Estimated by a model fitted to DFT

## Pm-3n Cr3Si(111) on R-3m Ti8C5(0001)
surrogate r2SCAN+rVV10 results
work of separation: 5.93 J/m²

## P6_3/mmc La(0001) on top of Fm-3m PbTe(100)
surrogate r2SCAN+rVV10 results
remark: this method failed a lab check: work of separation
work of separation: 1.62 J/m²

## Cmce CoGe2(110) on top of P4/nmm CuMnAs(100)
surrogate r2SCAN+rVV10 results
work of separation: 2.56 J/m²

## P4/mmm FePt(100) on top of R-3m TlSbTe2(11-20)
surrogate r2SCAN+rVV10 results
remark: this method failed a lab check: work of separation
work of separation: 1.8 J/m²

## C2/m CuAl(001) on top of Pm-3m Ti3AlN(110)
surrogate r2SCAN+rVV10 results
work of separation: 3.93 J/m²

## Ccce AuSn4(001) on top of I4_1/amd YSi2(103)
surrogate r2SCAN+rVV10 results
work of separation: 1.05 J/m²

## Fm-3m HgPo(110) on top of P6_3/mmc Ta2AlC(0001)
surrogate r2SCAN+rVV10 results
work of separation: 2.86 J/m²

## I-42d CuInTe2(110) on top of Immm RbO(011)
surrogate r2SCAN+rVV10 results
work of separation: 0.29 J/m²

## I4/m Ti5Se4(100) on top of Im-3m Li(110)
surrogate r2SCAN+rVV10 results
work of separation: 1.07 J/m²

## Pnnm CaBr2(010) on I4/m Ba2CaWO6(110)
surrogate r2SCAN+rVV10 results
work of separation: 0.5 J/m²

## P4/mbm Mo3B2(110) on top of P4_2/mnm MgF2(100)
surrogate r2SCAN+rVV10 results
remark: this method failed a lab check: work of separation
work of separation: 0.64 J/m²

## P-3m1 Ag2F(01-11) on top of Pm-3m TiTc(100)
surrogate r2SCAN+rVV10 results
work of separation: 3.02 J/m²